Output of a DFT surrogate (not calculations):

We ran ML-HSE06 on NaSr2Mg2Al5N8 (P42/m) and found that its predicted band gap is 3.81 eV. When triclinic Ag<sub>16</sub>Sn<sub>7</sub>RuTe<sub>8</sub>S<sub>16</sub> (P1) is calculated with ML-HSE06, the predicted band gap is 0.97 eV. When the (1-10) face of triclinic Ru<sub>2</sub>SO<sub>6</sub> (P1) is calculated with ML-r2SCAN, the work function is 5.70 eV. We ran ML-r2SCAN on the (01-15) surface of Ti4VIn2CN2 (R3m) and found that its surface energy is 1.82 J/m².